Estimated by a model fitted to DFT

surrogate HSE06 run on monoclinic ZrO2, P_O substitutional defect immediately neighbouring a single O vacancy (remark: shallow levels aren't counted) finished: E(0/-1) − E_VBM = 4.49 eV